ML estimates for real and hypothetical materials (not simulated directly).

When Ag2Bi2O2SeTe in P4mm is calculated with ML-r²SCAN, the r2SCAN gap without the coupling is 0.45 eV.
When Sr₇Sc₂GeRu₁₄O₄₀ in Cmce, no. 64 is calculated with ML-r²SCAN, the r2SCAN gap without the coupling is 0.45 eV.